Estimates, from a fitted model

Each compound, then its ML-estimated lattice thermal conductivity [W/(m K)]
Ce2CuGeS5 = 1.65
CaBiSO = 2.25
Ag0.0096Cu0.0004Y2TeSe2 = 2.74
Nb0.7912Mo0.0688CoSb (F-43m, No. 216) = 3.47
ordered GeTe0.5S0.5 = 1.20
Ca3GaSb3 = 1.29
Zr2Cu12Sb7 = 1.21
Sr0.931Ba0.049Fe4Sb12.08 (Im-3, No. 204) = 1.73